Formula	Symmetry	Method	Clamped-ion dielectric permittivity ε(∞)
Hg2ZnMgTe4	P-4m2, No. 115	ML-r2SCAN and r2SCAN+rVV10	9
Na2HAsO4	C2, No. 5	ML-hybrid DFT (HSE06)	2.4
RhAsO	P213, No. 198	ML-DFT (r2SCAN)	16
CuCo2V2O8	P-1, No. 2	ML-hybrid DFT (HSE06)	4.5